Machine-learning estimates, not calculations

Crystal	Theory	Remark	Work of separation [J/m²]
cubic TiIr3(110)/P-AuBr(001) stack	ML-r²SCAN+rVV10	this method failed a lab check: work of separation	1.05
cubic YPt3(100)/fcc Pd(111) stack	ML-r²SCAN+rVV10	-	3.75
ferroelectric orthorhombic HfO2(100)/hexagonal MoTe2(0001) stack	ML-r²SCAN+rVV10	-	0.32
Im-3m Ta(110) on P2/c YTaO4(001)	ML-r²SCAN+rVV10	this method failed a lab check: work of separation	2.12